ML-DFT (r2SCAN) predicts that Ca2CoCr2TiO8 in Pmn21 has a magnetic energy difference ΔE = E_other − EFM (lowest-energy other order) of -45 meV per magnetic atom.
ML-DFT (r2SCAN) gives MgNiAl in Pcca, orthorhombic a B of 95 GPa.